Estimates for ideal, clean interfaces

film of Mo₃Si(100) (Pm3̄n) on V(110) (Im3̄m) by ML-predicted r²SCAN+rVV10 -> ideal work of separation (W_sep) 5.2 J/m2
film of WB(001) (I4₁/amd) on YGe₃(010) (Cmcm) by ML-predicted r²SCAN+rVV10 -> ideal work of separation (W_sep) 2.9 J/m2